Estimates for ideal, clean interfaces

1. film of Pm-3m Fe$_{4}$N(100) on Im-3m Mo(100): surrogate r2SCAN+rVV10 work of separation 5.37 J/m²
2. film of Fm-3m Cu(100) on R-3m NaInS$_{2}$(10-14): surrogate r2SCAN+rVV10 (remark: this method failed a lab check: work of separation) work of separation 1.22 J/m²
3. film of P6$_{3}$/mmc PtSn(10-10) on Pnma Cr$_{3}$C$_{2}$(100): surrogate r2SCAN+rVV10 work of separation 2.69 J/m²
4. F-43m GaP(110) on Fd-3m ZnAl2O4(110): surrogate r2SCAN+rVV10 work of separation 1.24 J/m²
5. film of P6$_{3}$/mmc Os(0001) on Pnma TiSi(210): surrogate r2SCAN+rVV10 work of separation 4.59 J/m²
6. film of P6$_{3}$/mmc Mg(0001) on Pbcn FeAl$_{3}$Si$_{2}$(110): surrogate r2SCAN+rVV10 work of separation 1.66 J/m²
7. film of Fm-3m La(110) on P6$_{3}$/mmc Mo$_{2}$GaC(0001): surrogate r2SCAN+rVV10 work of separation 3.34 J/m²
8. film of I-42d CuAlSe$_{2}$(110) on P6$_{3}$mc PbI$_{2}$(0001) [4H polytype]: surrogate r2SCAN+rVV10 work of separation 0.2 J/m²
9. P-3m1 HfTe2(0001) on Fm-3m Au(111): surrogate r2SCAN+rVV10 work of separation 0.74 J/m²
10. film of P2$_{1}$3 RuSi(100) on Fm-3m CaSe(100): surrogate r2SCAN+rVV10 work of separation 1.05 J/m²
11. R-3 Pd20Te7(11-20) on Fm-3m Li2Te(110): surrogate r2SCAN+rVV10 (remark: this method failed a lab check: work of separation) work of separation 0.85 J/m²
12. film of P6$_{3}$/mmc V$_{2}$GaC(0001) on Pm-3m LaMg(110): surrogate r2SCAN+rVV10 work of separation 2.92 J/m²